Crystal & Symmetry & Functional & Remark & Result \\
\hline
LuV on amorphous SiO2 & - & ML-DFT-r2SCAN & a learned potential made the glass; this method failed a lab check & effective work function 3.24 eV \\
Mg (10-10)/1L arsenene junction & - & ML-r2SCAN+rVV10 with HSE06 band edges & this method failed a lab check & electron barrier 0.50 eV \\
Ta$_6$Cr$_3$Co$_3$C$_2$ & Imm2, no. 44 & ML-DFT-r2SCAN & - & shear modulus 133 GPa \\
hexagonal CdS (10-10) with a C40 TaGe$_2$ (0001) overlayer & - & ML-r2SCAN+rVV10 with HSE06 band edges & this method failed a lab check & electron barrier 0.34 eV \\